Surrogate-model predictions

According to ML-r2SCAN+rVV10, BeS (110) with a V3Sn (110) overlayer (remark: this method failed a lab check: work of separation) has a work of separation of 2.63 J/m².
At the ML-r2SCAN+rVV10 level, P-3m1 Ta2C(10-10) on 4H SiC(10-10) (remark: this method failed a lab check: work of separation) shows a work of separation of 5.12 J/m².
According to ML-r2SCAN+rVV10, Pt2Si (100) with a TiW (100) [bcc (100)] overlayer has a work of separation of 4.18 J/m².
According to ML-r2SCAN+rVV10, tetragonal YSi2 (001) with a Mo2B (001) overlayer has a work of separation of 5.31 J/m².
At the ML-r2SCAN+rVV10 level, Cs2P3 (001) with a Hf3Al3C5 (0001) overlayer (remark: this method failed a lab check: work of separation) shows a work of separation of 0.33 J/m².
According to ML-r2SCAN+rVV10, CuAu3 (110) with a V3B2 (201) overlayer has a work of separation of 3.43 J/m².
According to ML-r2SCAN+rVV10, NiAl (110) on a NaF (001) (rock salt structure) substrate (remark: this method failed a lab check: a work of adhesion's change between two substrates) has a work of separation of 0.45 J/m².
At the ML-r2SCAN+rVV10 level, tetragonal GeO2 (110) with an Al (110) overlayer (remark: this method failed a lab check: work of separation) shows a work of separation of 1.72 J/m².